Approximate values: calculated results with some random noise added.

For the PbSn<sub>0.5</sub>Ti<sub>0.5</sub>O<sub>3</sub>/strontium hafnate interface, (001) orientation, at the in-plane lattice constant of SrHfO<sub>3</sub>, the valence-band offset (PbSn<sub>0.5</sub>Ti<sub>0.5</sub>O<sub>3</sub> minus SrHfO<sub>3</sub>) expected from approximate dielectric-dependent hybrid + SOC is 0.95 eV.
Density functional theory with approximate HSE06 puts the pair binding energy (isolated defects minus complex) for neutral pair from neutral constituents for the (La<sub>Zr</sub>–W<sub>Hf</sub>) defect complex in ordered Hf<sub>0.5</sub>Zr<sub>0.5</sub>O<sub>2</sub> (#7, alloy in an ordered configuration) at about 3.7 eV.
Approximate r2SCAN puts the rigid work of separation for amorphous silica covered by LuZr (remark: a learned potential made the glass) at about 4.06 J/m^2.
According to approximate r2SCAN, the 2D migration barrier in the (1 0 0) plane for S<sub>i</sub> migration in monoclinic HfO<sub>2</sub> (q = +2) equals about 2.47 eV.
Approximate r2SCAN | I in Mo at 600 K | segregation energy at the most favorable site | about -2.52 eV
